Values estimated by a neural network for known or invented materials (not simulated directly)

In$_{0.5}$Ga$_{0.5}$P/MgS$_{0.4375}$Se$_{0.1875}$Te$_{0.375}$ grown on InP(001) by ML-HSE06+SOC (remark: this method failed a lab check) -> electron barrier from In$_{0.5}$Ga$_{0.5}$P into MgS$_{0.4375}$Se$_{0.1875}$Te$_{0.375}$ 0.72 eV